Neural-network predictions for possibly hypothetical materials (not simulated directly).

Calculations on the (011) surface of K7TbHfP2O12 [P-1] with ML-DFT (r2SCAN) (remark: 4f levels left out) yield a valence band maximum below the vacuum level of 3.61 eV.